Estimates, from a fitted model

Columns: ML-estimated atomic volume [Å³]; ML-estimated thermal conductivity [W/(m K)]; ML-estimated energy of formation [eV atom⁻¹]
ZnTeC3Li10N2 = 12.31 2.33 -0.50
SiH4CaBr = 14.80 1.85 -0.62
Ag3P2Au3 = 17.88 13.0 -0.03
K2As3H5S11 = 21.5 1.26 -0.37
Sr5Al6O14 (P21/c) = 14.43 2.78 -3.41
LiNbH2O4 = 9.37 1.48 -2.11
Na2Zr2Sb3 = 26.0 3.45 -0.71
CdC2H2O4 = 11.53 1.74 -1.06
CdPH7C6I2O = 15.80 1.54 -0.14
Sr3Li6Sc2Si3S15 = 20.0 1.14 -1.68
Rb2GdO3 = 20.4 2.55 -2.40
ZrCuCl6 = 25.2 1.25 -1.61
MnCrI5 = 34.5 0.77 -0.62
BaC2(ClO)2 = 19.38 1.53 -1.65
Cu2PtO4 = 11.21 6.0 -0.71
Mo2Se3S = 19.47 24.7 -0.83